Values estimated by a neural network for real and hypothetical materials (not simulated directly)

compound; symmetry; system; method; remark; result
MgHgSi2As4; I-4; interstitial H; an ML model of the study of a defect (r2SCAN, against HSE06's band edges); further charges may be stable; defect formation energy at mid-gap under the most favorable growth conditions 1.5 eV
CsLaZnSe3; #63; Zn monovacancy (V_Zn), defect formation energy minimized over growth conditions; ML-r2SCAN+rVV10 with HSE06 band edges; further charges may be stable; defect formation energy E^f for a mid-gap Fermi level 0.4 eV